Surrogate-model predictions

Within ML-estimated HSE06, N migration by the interstitial mechanism in LiTaO3 (space group R3c) (rhombohedral, charge -1) is found to have a migration barrier of 1.06 eV.